Predictions of a model fitted to DFT for known or invented materials:

At the ML-r²SCAN+rVV10 with HSE06 band edges level, Fd-3m Ge(110) on P42/mnm MgF2(100) shows a valence offset (film less substrate) of 6.77 eV.